Surrogate-model predictions

When the Li_i-Zn_i pair in wurtzite ZnO is calculated with estimated HSE06, the binding energy (positive if they attract) (Fermi level at the valence band's top) is -0.82 eV.
We ran ML-HSE06 on selenium at an oxygen site next to titanium on the hafnium site in monoclinic HfO2 (space group P21/c) and found that its binding energy (positive if they attract) (Se_O(0) + Ti_Hf(-1) → Se_O–Ti_Hf(-1)) is 0.66 eV.